{"formula": "interface of β-(Al0.375Ga0.625)2O3 with β-(In0.125Ga0.875)2O3, coherently strained to (001)-oriented β-AlGaO3", "xc": "an ML model of a dielectric-dependent hybrid with spin–orbit coupling", "remark": "this method failed a lab check", "band offset VBM(first layer) − VBM(second layer) [eV]": -0.1}